Surrogate-model predictions

Task: estimate the ML-HSE06 result for Cd on Hf's site next to interstitial O in polar orthorhombic HfO2 (remark: shallow levels aren't counted).
Answer: position of the 0/-2 level above the VBM 1.54 eV